- CoIn<sub>2</sub>F<sub>6</sub> in P-1, #2, at 300 K: ML-r2SCAN+U heat-capacity-weighted mean anharmonic linewidth relative to frequency (%) 5.99
- SrCd<sub>4</sub>Cu<sub>2</sub>Ge<sub>2</sub>S<sub>10</sub> in P-4, #81, at 300 K: ML-r2SCAN+rVV10 heat-capacity-weighted mean anharmonic linewidth relative to frequency (%) 4.11
- Mn<sub>3</sub>Cl<sub>4</sub> in Pbcm, #57, at 300 K: ML-r2SCAN+U heat-capacity-weighted mean anharmonic linewidth relative to frequency (%) 4.55
- Sr<sub>7</sub>Sc<sub>2</sub>AgO<sub>10</sub> in C2/m, #12, at 300 K: ML-r2SCAN heat-capacity-weighted mean anharmonic linewidth relative to frequency (%) 3.67
- Mg<sub>14</sub>NiCoO<sub>16</sub> in P4/mmm, #123, at 300 K: ML-r2SCAN+U heat-capacity-weighted mean anharmonic linewidth relative to frequency (%) 0.79
- SrMgF<sub>4</sub> in R3, #146, at 300 K: ML-r2SCAN heat-capacity-weighted mean anharmonic linewidth relative to frequency (%) 5.72
- tetragonal MgTlAlSe4 in I-4, at 300 K: ML-r2SCAN+rVV10 heat-capacity-weighted mean anharmonic linewidth relative to frequency (%) 1.51
- Li<sub>2</sub>ZnGeSe<sub>4</sub> in I-4, #82, at 300 K: ML-r2SCAN+rVV10 heat-capacity-weighted mean anharmonic linewidth relative to frequency (%) 1.13